These calculated values have been blurred a little, so none is exact

formula, case, theory, remark, result
SrTiO3, "+1 state of Cu interstitial, tetragonal", approximate r2SCAN, -, migration energy (in all three dimensions) 1.32 eV
InGaAs2, "Ar in interstitial configuration in the 0 charge state, ordered zinc-blende", approximate r2SCAN, "In r2SCAN, at the highest saddle, a mostly filled level lies 0.19 eV above the host's conduction edge, so with that method's gap the defect may not hold this charge there", migration barrier (within the (0 0 1) plane) 0.54 eV